Approximate values from a learned model for materials that may not exist:

crystalline W3HfC4 electrode on a-HfO2 by ML-DFT (r2SCAN) (remark: a learned potential made the glass) → unrelaxed W_sep 1.98 J/m^2
Ir3InGa2 [P4/mmm] by ML-DFT (r2SCAN) → E_f -0.33 eV per atom
Gd2Cu7Zr12 [P-3] by ML-DFT (r2SCAN) → shear modulus 32.9 GPa
Ta3Sn on Si(001), with segregated Mo by ML-r2SCAN with HSE06 band edges (remark: this method failed a lab check) → electron injection barrier 0.44 eV
K2Ba2NaAgO4 [P-1], (110) surface, from the bulk band edges by ML-hybrid DFT (HSE06) → VBM depth below vacuum 3.32 eV
interface of β-(AlxGa1−x)2O3 (x = 0.375) with β-(InxGa1−x)2O3 (x = 0.25), (−201) orientation, at the in-plane lattice constant of β-Ga2O3 by an ML model of a dielectric-dependent hybrid + spin-orbit coupling (remark: this method failed a lab check) → valence band offset (β-Al0.75Ga1.25O3 relative to β-In0.5Ga1.5O3) -0.41 eV
I4/mmm MoSi2(110) on P-1 Bi4O7(010) by ML-r2SCAN+rVV10 (remark: this method failed a lab check) → work of separation 1.35 J/m^2
δ-AlO(OH) [Pmn2_1] by ML-r2SCAN+rVV10 → isotopically pure average lattice thermal conductivity at room temperature (r2SCAN, BTE) 33 W/mK